At the ML-r²SCAN level, Ti4MnP (P4/mcc, #124) shows a ρλ of 22.7 ×10⁻¹⁶ Ω m².